Estimates, from a fitted model

Columns: ML-estimated highest optical phonon frequency [cm^-1]; ML-estimated volume per atom [Å³]; ML-estimated enthalpy of formation [eV/atom]; ML-estimated thermal conductivity [W/(cm K)]; ML-estimated Debye temperature [K]
KSeCO: 1758 22 -1.0 0.014 180
La2LiO4: 572 13.8 -3.3 0.028 390
Cs3LaBi2O6 (#14): 600 23 -1.9 0.0068 180
LaGa3B4O12: 1346 9.9 -2.7 0.041 540
V6LaS8 (#148): 393 16.8 -1.3 0.026 410
Cs2Ge2Pt (#164): 341 34 -0.43 0.009 150
F5Rb3Zn: 383 18.7 -2.9 0.013 240
Na3Cu2AsO6: 817 12.7 -1.5 0.031 380
PrAl3(BO3)4: 1382 9.2 -3.2 0.061 690
Rh0.091Ir0.819Se2: 267 19.2 -0.41 0.039 240
Sr5CaMn3O12: 657 12.7 -2.8 0.024 500
K4Eu3Ru2Br21: 248 33 -1.5 0.0065 120
CsCdC2 (#131): 1733 29 0.28 0.029 150
Fe2V3H3Si3O14: 1797 10.1 -2.4 0.039 550
SrMgAs: 272 26 -1.0 0.026 280
TbFeO2.94Se0.06 (Pnma): 658 11.4 -2.8 0.042 480
Ca3As3Ga: 278 25 -1.1 0.018 300
LiInSi: 297 20 -0.21 0.08 390
B3SbP2: 786 13.6 -0.25 1.2 700
Dy3YFe4Ge2O16: 794 12.1 -2.6 0.030 460
Y2MnCuO6: 649 11.1 -2.8 0.027 470
SrY2ZnO5: 675 13.2 -3.3 0.023 460
La2MnS4: 337 23 -2.1 0.015 280
PrMo2PbO8 (Pbca): 907 15.1 -2.3 0.014 280
GeH4O4: 2981 9.6 -1.4 0.028 390
LaC10: 1666 9.9 -0.08 0.46 680
CaIr0.42Ge0.58O3: 763 11.3 -2.3 0.032 450
Ba0.23Zn0.77Se: 249 25 -1.2 0.011 240
AlY2: 248 27 -0.39 0.061 290
CsPF6 (cesium hexafluorophosphate): 845 16.9 -3.0 0.013 170
Rb6PrSn3Br21: 222 35 -1.5 0.0045 120
PbSe3O10: 956 14.2 -0.80 0.013 240